Approximate values from a learned model for known or invented materials (not simulated directly).

| compound | method | remark | work of separation [J/m²] |
|---|---|---|---|
| bilayer of Nb5P2Te4 | ML-r2SCAN+rVV10 | this method failed a lab check | 0.39 |
| bilayer of MnF4 | ML-r2SCAN+rVV10 | this method failed a lab check | 0.28 |
| bilayer of CaCl2 | ML-r2SCAN+rVV10 | this method failed a lab check | 0.19 |
| bilayer of GaOBr | ML-r2SCAN+rVV10 | this method failed a lab check | 0.22 |
| bilayer Ta2PtS6 | ML-r2SCAN+rVV10 | this method failed a lab check | 0.34 |
| bilayer of BiSBr | ML-r2SCAN+rVV10 | this method failed a lab check | 0.24 |
| bilayer of TiPSe3 | ML-r2SCAN+rVV10 | this method failed a lab check | 0.28 |
| bilayer of Sb2S2Se | ML-r2SCAN+rVV10 | this method failed a lab check | 0.30 |
| bilayer of CaAsS3 | ML-r2SCAN+rVV10 | this method failed a lab check | 0.23 |
| bilayer CuInP2Se6 | ML-r2SCAN+rVV10 | this method failed a lab check | 0.28 |
| bilayer of PbAs2Se4 | ML-r2SCAN+rVV10 | this method failed a lab check | 0.32 |
| bilayer of AuBr | ML-r2SCAN+rVV10 | this method failed a lab check | 0.25 |
| bilayer of Ga2Te5 | ML-r2SCAN+rVV10 | this method failed a lab check | 0.28 |
| bilayer of MgTl2S4 | ML-r2SCAN+rVV10 | this method failed a lab check | 0.31 |
| bilayer of Cd3Te2O6Br2 | ML-r2SCAN+rVV10 | this method failed a lab check | 0.34 |
| bilayer of AgAlAs2Se6 | ML-r2SCAN+rVV10 | this method failed a lab check | 0.27 |
| bilayer of TaRuTe4 | ML-r2SCAN+rVV10 | this method failed a lab check | 0.36 |
| bilayer AgSnSO3F3 | ML-r2SCAN+rVV10 | this method failed a lab check | 0.33 |
| bilayer La2NbI2 | ML-r2SCAN+rVV10 | this method failed a lab check | 0.26 |
| bilayer of PdSe | ML-r2SCAN+rVV10 | this method failed a lab check | 0.57 |
| bilayer KC2H3O3 | ML-r2SCAN+rVV10 | this method failed a lab check | 0.22 |
| bilayer of RbW2O2S6 | ML-r2SCAN+rVV10 | this method failed a lab check | 0.28 |
| bilayer of FeTe | ML-r2SCAN+rVV10 | this method failed a lab check | 0.32 |
| bilayer of Ga2TeS | ML-r2SCAN+rVV10 | this method failed a lab check | 0.24 |